## WAl$_2$O$_7$ in I4/m
ML-r2SCAN+rVV10 results
energy of formation: -2.45 eV per atom

## Zr3GeAs5 in Pm
ML-r2SCAN results
predicted band gap: 0.00 eV

## Fe3SnS4 in I-42m
ML-HSE06+D3 results
energy of formation: -0.49 eV per atom

## Y6Si5SnGe2C in P21/c, (10-1) surface
ML-r2SCAN results
adsorption energy of F by r2SCAN: -2.10 eV

## BiFe$_2$VHO$_7$ in P$\bar{1}$
ML-r2SCAN+U results
hole mass: 10.2 m_e

## Tb4Si3O12 in P-1, (-111) surface
ML-r2SCAN results
surface energy: 1.00 J/m²

## barium hydroxychloride (Ba(OH)Cl) in P6$_3$mc
ML-r2SCAN results
static permittivity: 7.5

## TiNb$_2$BeO$_8$ in I$\bar{4}$m2, (100) surface
ML-r2SCAN results
surface energy: 0.67 J/m²

## yttrium-arsenic-selenium glass (25 at.% Y, 17 at.% As and 58 at.% Se)
an ML model of a learned potential results
density: 4.74 g/cm³

## SnZnFe$_6$ in I4$_1$/amd
ML-r2SCAN results
predicted band gap: 0.00 eV

## GaAsSb (Sb content 50%)/In$_{0.8125}$Al$_{0.0625}$Ga$_{0.125}$As heterojunction on GaAs(001)
ML-HSE06 + spin-orbit coupling results
remark: this method failed a lab check
electron barrier from the first layer into the second: -0.66 eV

## NbTa$_2$LaN$_6$ in P2$_1$2$_1$2$_1$
ML-r2SCAN results
predicted band gap: 1.44 eV

## Hf$_{35.4}$Y$_{1.9}$O$_{40.8}$N$_{21.9}$ glass
ML-r2SCAN+rVV10 results
remark: a learned potential made the glass
Young's modulus: 161 GPa

## Au (001) in contact with thortveitite-type Y$_2$Si$_2$O$_7$ (110)
ML-r2SCAN+rVV10 with HSE06 band edges results
electron barrier: 3.23 eV

## La$_3$Sb$_9$Te$_2$Pd$_4$ in P6mm
ML-PBEsol + spin-orbit coupling results
resistivity at 300 K: 78 μΩ cm

## monoclinic Mn9Ge2WBr8F24 in C2
ML-r2SCAN+U+rVV10 results
mean electron mass: 6.8 electron masses

## monoclinic Sr$_{2}$ZnBiP in P2$_{1}$/m, Li$_{\mathrm{Zn}}$
ML-r2SCAN+rVV10 with HSE06 band edges results
remark: further charges may be stable
transition level above valence band (0/-1): 0.00 eV

## VTi$_3$Se$_8$ in R$\bar{3}$m
ML-HSE06 results
predicted band gap: 0.00 eV

## Si2Ge5Te3MoSe2 in P4mm
ML-r2SCAN+rVV10 results
energy of formation: -0.09 eV per atom

## Mn$_2$AgO$_4$ in P2/m, (11$\bar{3}$) surface
ML-r2SCAN results
surface energy: 0.62 J/m²

## CrMg$_2$SrN$_4$ in P4$_2$mc
ML-HSE06 results
predicted band gap: 2.39 eV

## nickel (Ni), dilute Mg impurity
ML-r2SCAN results
heat of solution from its element: -0.01 eV

## In$_2$MgCu$_2$S$_5$ in Cm, (010) surface
an ML model of the study of adsorption in HSE06+D4 (starting from r2SCAN's structures) results
adsorption energy of S by HSE06+D4: 0.23 eV

## CaBiFeB2O7 in Cmm2
ML-HSE06 results
predicted band gap: 3.62 eV